Please note that all values here are machine-learned estimates of the indicated method's results, not actual calculations or measurements. Some random noise has been added.

We consider Ca occupying one C site adjacent to a monovacancy in C (Fd-3m), for which the ML-HSE06 defect binding energy (pair and separate parts all uncharged, positive means bound) is 8.1 eV.
For Mg substituting for C adjacent to Bi on a host lattice site in diamond, the binding energy (separated minus paired, all defects neutral) expected from ML-HSE06 is about 7.74 eV.
Next is a single Ta interstitial paired with a single Li atom replacing Sc at nearest-neighbour distance in bixbyite Sc2O3, where ML-HSE06 puts the neutral-pair binding energy (positive when the pair is more stable than its separate neutral parts) at about 7.25 eV.
Entry for InGaZnO4 with substitutional Sb on the O site sitting right next to the Al_i defect: ML-HSE06 pair binding energy (energy of the isolated neutral defects minus that of the neutral pair) = 1.6 eV.
Within ML-HSE06, the pair binding energy (energy of the isolated neutral defects minus that of the neutral pair) for hafnon, HfSiO4 containing one B atom in place of a host Si atom and the Na_Si substitutional defect as nearest neighbours comes to 0.6 eV.
In the ML-HSE06 description of a pair of adjacent defects in Ga2O3 comprising As substituting for Ga and the Te_O substitutional defect, the binding energy (drop in energy from two distant neutral defects to one neutral pair) is -0.44 eV.
In this work, the neutral-pair binding energy for one Bi atom in place of a host O atom paired with interstitial Sc at nearest-neighbour distance in litharge-type SnO at the ML-HSE06 level is 0.6 eV.
For the pair stabilization energy (energy saved by combining two neutral defects into a neutral complex) of Ge substituting for Zr with a single Al atom replacing Zr as its nearest neighbour in monoclinic ZrO2, ML-HSE06 yields 0.11 eV.
Next is a pair of adjacent defects in α-quartz SiO2 comprising an interstitial Cr atom and the Ga-on-Si substitution (remark: all defects neutral), where ML-HSE06 puts the pairwise binding energy at 6.6 eV.
For the first-neighbour pair formed by Bi at a site normally held by Se and the F adatom in monolayer WSe2, the neutral-pair binding energy (positive when the pair is more stable than its separate neutral parts) at the ML-HSE06 level of theory is about 1.7 eV.
For the neutral binding energy (referenced to the two isolated neutral defects, positive if pairing is favoured) for a single P atom replacing Al directly beside the C-on-Al substitution in wurtzite AlN, the ML-HSE06 value is 2.1 eV.
Using ML-HSE06, we find that the neutral-state binding energy for substitutional As on the O site in the first coordination shell of interstitial Cr in bixbyite Sc2O3 is 3.62 eV.
ML-HSE06 puts the binding energy (separated minus paired, all defects neutral) for a defect pair in β-Ga2O3 with the Sc interstitial next to Be at a site normally held by Ga at 5.1 eV.
Based on ML-HSE06, the neutral complex binding energy for substitutional Te on the O site adjacent to the Sn-on-Hf substitution in monoclinic HfO2 is estimated at about 0.8 eV.
In the case of one Te atom in place of a host P atom paired with Ba substituting for In at nearest-neighbour distance in zinc-blende InP, the binding energy (drop in energy from two distant neutral defects to one neutral pair) from ML-HSE06 is 1.7 eV.
